a (130)-oriented LiPtTeS₂ surface (Cmc2₁) was studied in ML-r²SCAN, where its surface energy σ equals 0.36 J m-2.
The (013) surface of K₂NiO₂ (potassium nickel oxide) (Immm) was studied in ML-r²SCAN, where its surface energy σ equals 0.44 J m-2.
The (110) surface of SrSnAs₂ (strontium tin arsenide) (I4̄2d) was studied in ML-r²SCAN+rVV10, where its surface energy σ equals 0.63 J m-2.
Within ML-r²SCAN+rVV10, the (210) surface of YPdFe intermetallic (F4̄3m) is found to have a surface energy σ of 1.49 J m-2.
a (011̄2)-oriented bismuth antimonide surface (R3m) was studied in ML-r²SCAN+rVV10, where its surface energy σ equals 0.49 J m-2.
The (102) surface of Mg₂AgZn intermetallic (P4/mmm) was studied in ML-r²SCAN, where its surface energy σ equals 0.85 J m-2.
The (010) surface of Mo2SeS2O (Cmm2) was studied in ML-r²SCAN+rVV10, where its surface energy σ equals 0.41 J m-2.
Within ML-r²SCAN, the (10-1) surface of Ca2GeWO6 (P21/c) is found to have a surface energy σ of 1.07 J m-2.